Surrogate-model predictions

| compound | theory | remark | work of interfacial separation [J m⁻²] |
|---|---|---|---|
| Im-3m Ta(110) on I-42d ZnSnSb2(110) | estimated r2SCAN+rVV10 | this method failed a lab check: work of separation | 2.5 |
| Ni(111) deposited on TmOI(001) | estimated r2SCAN+rVV10 | this method failed a lab check: work of separation | 0.8 |